ML estimates for possibly hypothetical materials:

- Li2Ca(O2)2 in C2/m, interstitial O, in the growth that favours it most: ML-r2SCAN with HSE06 band edges (remark: further charges may be stable) ΔH_f (E_F = E_VBM + E_g/2) 1.0 eV
- orthorhombic In2GeS4 in Pnma, no. 62, palladium-on-indium substitution (Pd_In), at the defect's most favorable μ limit: ML-r2SCAN with HSE06 band edges (remark: further charges may be stable) ΔH_f (E_F = E_VBM + E_g/2) 1.3 eV
- orthorhombic GeSBrCl in Pna21, no. 33, silver-on-germanium substitution (Ag_Ge): an ML model of the study of a defect (r2SCAN+rVV10, against HSE06's band edges) (remark: further charges may be stable) E_f(defect) at E_F = (E_V + E_C)/2 for the most favorable chemical potentials 2.2 eV
- hexagonal Sr3Ta6Si4O26 in P-62m, no. 189, nitrogen-on-oxygen substitution (N_O), at the defect's most favorable μ limit: ML-r2SCAN with HSE06 band edges (remark: further charges may be stable) ΔH_f (E_F = E_VBM + E_g/2) 2.1 eV
- orthorhombic CuCdAlS3 in C222, no. 21, missing sulfur atom (v_S), at the defect's most favorable μ limit: ML-r2SCAN with HSE06 band edges (remark: further charges may be stable) ΔH_f (E_F = E_VBM + E_g/2) 1.9 eV
- monoclinic titanium pyroarsenate (TiAs2O7) in C2/c, no. 15, cobalt-on-titanium substitution (Co_Ti), at the defect's most favorable μ limit: ML-r2SCAN with HSE06 band edges (remark: further charges may be stable) ΔH_f (E_F = E_VBM + E_g/2) 1.6 eV
- cubic bismuth germanate (Bi4Ge3O12) in I-43d, no. 220, sulfur-on-oxygen substitution (S_O), at the defect's most favorable μ limit: ML-r2SCAN with HSE06 band edges (remark: further charges may be stable) ΔH_f (E_F = E_VBM + E_g/2) 1.7 eV
- monoclinic YSc3Se6 in P21/m, no. 11, yttrium-on-scandium antisite defect (Y_Sc), at the defect's most favorable μ limit: ML-r2SCAN with HSE06 band edges (remark: further charges may be stable) ΔH_f (E_F = E_VBM + E_g/2) 0.0 eV
- cubic RuGe in P213, no. 198, hydrogen in an interstitial position (H_i): an ML model of the study of a defect (r2SCAN, against HSE06's band edges) (remark: further charges may be stable) E_f(defect) at E_F = (E_V + E_C)/2 for the most favorable chemical potentials 1.3 eV
- Ba3(BO3)As in P63/mmc, Na on Ba's site, in the growth that favours it most: ML-r2SCAN with HSE06 band edges (remark: further charges may be stable) ΔH_f (E_F = E_VBM + E_g/2) 0.0 eV
- Ti3O3N2 in C2/m, Co on Ti's site: an ML model of the study of a defect (r2SCAN, against HSE06's band edges) (remark: further charges may be stable) E_f(defect) at E_F = (E_V + E_C)/2 for the most favorable chemical potentials 2.8 eV
- rhombohedral tricalcium tungstate (Ca3WO6) in R-3, no. 148, vanadium-on-tungsten substitution, at the defect's most favorable μ limit: ML-r2SCAN with HSE06 band edges (remark: further charges may be stable) ΔH_f (E_F = E_VBM + E_g/2) 1.1 eV
- Ba7HgTe7 in P4/nmm, Te on Ba's site: an ML model of the study of a defect (r2SCAN+rVV10, against HSE06's band edges) (remark: further charges may be stable) E_f(defect) at E_F = (E_V + E_C)/2 for the most favorable chemical potentials 1.8 eV
- monoclinic Tl2Cu2NpS4 in C2/m, no. 12, cadmium-on-copper substitution (Cd_Cu), at the defect's most favorable μ limit: ML-r2SCAN+rVV10 with HSE06 band edges (remark: further charges may be stable) ΔH_f (E_F = E_VBM + E_g/2) 0.6 eV
- monoclinic MgCu2SiSnS5 in Cm, no. 8, magnesium self-interstitial (Mg_i): an ML model of the study of a defect (r2SCAN+rVV10, against HSE06's band edges) (remark: further charges may be stable) E_f(defect) at E_F = (E_V + E_C)/2 for the most favorable chemical potentials 3.0 eV
- tetragonal Ca3MgSiAg2SnSe8 in I-42m, no. 121, silicon-on-magnesium antisite defect (Si_Mg), at the defect's most favorable μ limit: ML-r2SCAN+rVV10 with HSE06 band edges (remark: further charges may be stable) ΔH_f (E_F = E_VBM + E_g/2) 1.4 eV
- rhombohedral CaRh2TiO6 in R3, no. 146, missing rhodium atom (v_Rh), at the defect's most favorable μ limit: ML-r2SCAN with HSE06 band edges (remark: further charges may be stable) ΔH_f (E_F = E_VBM + E_g/2) 1.1 eV
- triclinic sodium orthogermanate (Na4GeO4) in P-1, no. 2, nitrogen-on-oxygen substitution (N_O), at the defect's most favorable μ limit: ML-r2SCAN with HSE06 band edges (remark: further charges may be stable) ΔH_f (E_F = E_VBM + E_g/2) 1.9 eV
- triclinic RuMo2Se4 in P-1, no. 2, nitrogen-on-selenium substitution (N_Se), at the defect's most favorable μ limit: ML-r2SCAN with HSE06 band edges (remark: further charges may be stable) ΔH_f (E_F = E_VBM + E_g/2) 2.1 eV
- monoclinic Sr2DyNbO6 in P21/c, no. 14, aluminum-on-niobium substitution (Al_Nb), at the defect's most favorable μ limit: ML-r2SCAN with HSE06 band edges (remark: further charges may be stable) ΔH_f (E_F = E_VBM + E_g/2) 0.3 eV
- monoclinic Ga2TeF4 in Pc, no. 7, carbon-on-fluorine substitution (C_F), at the defect's most favorable μ limit: ML-r2SCAN+rVV10 with HSE06 band edges (remark: further charges may be stable) ΔH_f (E_F = E_VBM + E_g/2) 2.8 eV
- HgZnTe2 in P-4m2, Zn on Te's site, in the growth that favours it most: ML-r2SCAN+rVV10 with HSE06 band edges (remark: further charges may be stable) ΔH_f (E_F = E_VBM + E_g/2) 2.0 eV
- L-LiTa3O8, silicon-on-tantalum substitution (Si_Ta): an ML model of the study of a defect (r2SCAN, against HSE06's band edges) (remark: further charges may be stable) E_f(defect) at E_F = (E_V + E_C)/2 for the most favorable chemical potentials 1.4 eV
- Mg4BeS5 in I-4, S on Mg's site, in the growth that favours it most: ML-r2SCAN with HSE06 band edges (remark: further charges may be stable) ΔH_f (E_F = E_VBM + E_g/2) 2.0 eV
- tetragonal ordered ZnTe0.5Se0.5 in P-4m2, no. 115, nitrogen-on-tellurium substitution (N_Te), at the defect's most favorable μ limit: ML-r2SCAN+rVV10 with HSE06 band edges (remark: further charges may be stable) ΔH_f (E_F = E_VBM + E_g/2) 1.5 eV
- Cu2CdGeTe4 in I-42m, Ga on Cd's site, in the growth that favours it most: ML-r2SCAN+rVV10 with HSE06 band edges (remark: further charges may be stable) ΔH_f (E_F = E_VBM + E_g/2) 0.4 eV
- orthorhombic gold(III) selenide (Au2Se3) in Fdd2, no. 43, barium-on-gold substitution (Ba_Au), at the defect's most favorable μ limit: ML-r2SCAN with HSE06 band edges (remark: further charges may be stable) ΔH_f (E_F = E_VBM + E_g/2) 2.2 eV
- cubic ordered In0.25Al0.75As in P-43m, no. 215, chromium-on-aluminum substitution (Cr_Al): an ML model of the study of a defect (r2SCAN, against HSE06's band edges) (remark: further charges may be stable) E_f(defect) at E_F = (E_V + E_C)/2 for the most favorable chemical potentials 1.3 eV
- tetragonal BeCd2ZnTe4 in I-4, no. 82, aluminum-on-beryllium substitution (Al_Be), at the defect's most favorable μ limit: ML-r2SCAN+rVV10 with HSE06 band edges (remark: further charges may be stable) ΔH_f (E_F = E_VBM + E_g/2) 0.2 eV
- cubic ordered In0.875Al0.125As in F-43m, no. 216, carbon-on-arsenic substitution (C_As), at the defect's most favorable μ limit: ML-r2SCAN+rVV10 with HSE06 band edges (remark: further charges may be stable) ΔH_f (E_F = E_VBM + E_g/2) 2.4 eV
- Zn4Se3S in R3m, interstitial H: an ML model of the study of a defect (r2SCAN, against HSE06's band edges) (remark: further charges may be stable) E_f(defect) at E_F = (E_V + E_C)/2 for the most favorable chemical potentials 2.0 eV
- Al6Ge4O17 in P2/c, O vacancy, in the growth that favours it most: ML-r2SCAN with HSE06 band edges (remark: further charges may be stable) ΔH_f (E_F = E_VBM + E_g/2) 1.3 eV